A fitted model's guesses for known or invented materials (not calculations)

crystal & space group & case & functional & remark & result \\
\hline
AgPS$_5$Ti & P-1, #2 & (10-1) facet & ML-r2SCAN+rVV10 & - & ionization energy 6.02 eV \\
amorphous Se-Si-S (37 at.% Si and 24 at.% S, balance Se) & - & - & ML-r2SCAN & a learned potential made the glass & static dielectric constant 5.64 \\